A fitted model's guesses for known or invented materials (not first-principles results):

monoclinic Sn2Zn2(PO4)2(TeO3) [P21/c] | ML-r²SCAN | bandgap pressure coefficient αP 2 meV/GPa
triclinic C9H16I2NO8Pr [P-1] | ML-r2SCAN+rVV10 (remark: 4f levels left out) | bandgap pressure coefficient αP -46 meV/GPa
triclinic Sr9La4Ge3O11 [P-1] | ML-r2SCAN+rVV10 | bandgap pressure coefficient αP -8 meV/GPa